| Crystal | Method | Remark | Ideal work of separation [J m-2] |
|---|---|---|---|
| bilayer YCI | ML-r2SCAN+rVV10 | this method failed a lab check | 0.238 |
| bilayer PbBi2Se4 | ML-r2SCAN+rVV10 | this method failed a lab check | 0.294 |
| bilayer CoTe | ML-r2SCAN+rVV10 | this method failed a lab check | 0.368 |
| bilayer GaSiTe3 | ML-r2SCAN+rVV10 | this method failed a lab check | 0.271 |
| bilayer Ni2SeTe2 | ML-r2SCAN+rVV10 | this method failed a lab check | 0.467 |
| bilayer BaI2 | ML-r2SCAN+rVV10 | this method failed a lab check | 0.228 |
| bilayer ZrTaS4 | ML-r2SCAN+rVV10 | this method failed a lab check | 0.320 |
| bilayer Sr2CoO2Br2 | ML-r2SCAN+rVV10 | this method failed a lab check | 0.334 |
| bilayer MgPTe3 | ML-r2SCAN+rVV10 | this method failed a lab check | 0.247 |
| bilayer HfTe3 | ML-r2SCAN+rVV10 | this method failed a lab check | 0.381 |
| bilayer Hf3Se2 | ML-r2SCAN+rVV10 | this method failed a lab check | 0.502 |
| bilayer YI2Se | ML-r2SCAN+rVV10 | this method failed a lab check | 0.222 |
| bilayer V | ML-r2SCAN+rVV10 | this method failed a lab check | 0.400 |
| bilayer MnF4 | ML-r2SCAN+rVV10 | this method failed a lab check | 0.275 |
| bilayer InSiTe3 | ML-r2SCAN+rVV10 | this method failed a lab check | 0.260 |
| bilayer InGeTe | ML-r2SCAN+rVV10 | this method failed a lab check | 0.253 |
| bilayer GeBi2S4 | ML-r2SCAN+rVV10 | this method failed a lab check | 0.285 |
| bilayer MoNCl3 | ML-r2SCAN+rVV10 | this method failed a lab check | 0.161 |
| bilayer V2PdCl6 | ML-r2SCAN+rVV10 | this method failed a lab check | 0.232 |
| bilayer Ta3SeI7 | ML-r2SCAN+rVV10 | this method failed a lab check | 0.264 |
| bilayer AuPS | ML-r2SCAN+rVV10 | this method failed a lab check | 0.321 |
| bilayer YBi2S4 | ML-r2SCAN+rVV10 | this method failed a lab check | 0.310 |
| bilayer LiNH3I | ML-r2SCAN+rVV10 | this method failed a lab check | 0.272 |
| bilayer CuCl(OH) | ML-r2SCAN+rVV10 | this method failed a lab check | 0.449 |
| bilayer Zr2InTe2 | ML-r2SCAN+rVV10 | this method failed a lab check | 0.396 |
| bilayer FeCl2 | ML-r2SCAN+rVV10 | this method failed a lab check | 0.207 |
| bilayer CuTe | ML-r2SCAN+rVV10 | this method failed a lab check | 0.344 |
| bilayer phosphorus (group 64) | ML-r2SCAN+rVV10 | this method failed a lab check | 0.374 |
| bilayer Cu3Te2O6Br2 | ML-r2SCAN+rVV10 | this method failed a lab check | 0.272 |
| bilayer NbCoSe4 | ML-r2SCAN+rVV10 | this method failed a lab check | 0.357 |
| bilayer MgCl2 (group 164) | ML-r2SCAN+rVV10 | this method failed a lab check | 0.168 |
| bilayer MoO3 | ML-r2SCAN+rVV10 | this method failed a lab check | 0.381 |